Properties predicted by machine learning

ML-r2SCAN+U run on Y6Zn3Fe2F28 (space group P4/nmm) finished: effective mass of a hole (m*h) = 48 mₑ
ML-r²SCAN run on a-Si-Se-Sb-Te (40 at.% Se, 11 at.% Sb and 9 at.% Te, balance Si) (remark: a learned potential made the glass) finished: DC dielectric constant = 10
ML-GGA-PBEsol run on Nb4SrSi3 (space group Im-3m) finished: room-temperature resistivity = 49 μΩ cm
ML-HSE run on B2Se3 (space group P21/c, monoclinic), (021) facet, from the bulk band edges finished: E_vac − E_VBM = 6.3 eV
ML-r2SCAN+rVV10 with HSE06 band edges run on Ca(111) bonded to AlF3(10−10) (rhombohedral trifluoride type) finished: Schottky barrier to the conduction band = 2.5 eV
ML-r2SCAN+rVV10 run on Fr2SnSb2 (space group Ibam, orthorhombic), (110) facet, from the bulk band edges finished: E_vac − E_VBM = 2.5 eV
ML-r²SCAN run on CaHf2N3 (space group P-3m1, trigonal), (01-13) facet finished: E_vac − EF = 2.2 eV
ML-r²SCAN run on Pd5SnSi (space group P4/mmm), (001) surface finished: E_vac − EF = 4.6 eV
ML-r2SCAN+rVV10 run on 1L-WSSe (S side down) on an Ag(111) electrode finished: work of adhesion W_adh for rigid separation = 0.6 J m⁻²
ML-r2SCAN+rVV10 with HSE06 band edges run on BiSb7Te12 (space group C2/m, monoclinic), substitutional Nb on the Bi site (Nb_Bi), optimal growth conditions for forming the defect (remark: further charges may be stable) finished: defect formation energy with EF halfway between the VBM and CBM = 0.8 eV
ML-r2SCAN+rVV10 with HSE06 band edges run on R-3m Sb(0001) on P21/m Al6Se7(100) (remark: this method failed a lab check) finished: Schottky barrier to the conduction band = 0.4 eV
ML-r2SCAN+rVV10 run on cubic MgAl2O4(110) covered by monoclinic AlGa3N4(010) [wurtzite (11-20)], fit 2 (remark: this method failed a lab check) finished: separation work = 2.0 J m⁻²
ML-r²SCAN run on amorphous As57Al29Y14 oxynitride with 36% N (remark: a learned potential made the glass) finished: E_form = -1.9 eV/atom
an ML model of a dielectric-dependent hybrid+SOC run on La0.5Y0.5ScO3–YSc0.5Lu0.5O3 heterointerface (substrate: KTa0.5Nb0.5O3(001)) (remark: this method failed a lab check) finished: Ev(La0.5Y0.5ScO3) - Ev(YSc0.5Lu0.5O3) = -0.3 eV
ML-r2SCAN+rVV10 run on SiS2 bilayer (remark: this method failed a lab check) finished: interfacial work of separation = 0.23 J m⁻²
ML-r2SCAN+rVV10 run on Cd2ZnSe3 (space group Imm2, orthorhombic), (010) facet, from the bulk band edges finished: E_vac − E_VBM = 6.0 eV
ML-HSE run on CdSiAs2 (space group I-42d), Si on As's site (remark: further charges may be stable) finished: (0/-) thermodynamic transition level above the valence band edge = 0.4 eV
ML-r2SCAN with HSE06 band edges run on Pd2Ga contact on Si(111), with La segregated at the interface (remark: this method failed a lab check) finished: Schottky barrier to the conduction band = 0.5 eV
ML-r²SCAN run on LaRh3 contact on AlN(10-10) finished: interfacial energy = 1.6 J m⁻²
ML-r²SCAN run on Mo2Fe2SiAs (space group Pmc21, orthorhombic) finished: heat of formation = -0.2 eV/atom
ML-r²SCAN run on CaZn2TeO6 (space group R3, rhombohedral) finished: shear modulus = 49 GPa
ML-r2SCAN+rVV10 run on C2H8Cl3MnN (space group P21/c, monoclinic) finished: effective mass of electrons = 13 mₑ
ML-r²SCAN run on Hf2MoTl (space group Fm-3m, cubic), (110) facet finished: E_vac − EF = 4.4 eV
ML-HSE06 on a learned potential's paths run on LiBeN (space group R3m, rhombohedral), Be_i diffusion, ion charge: 3, path: the easiest finished: diffusion barrier = 0.7 eV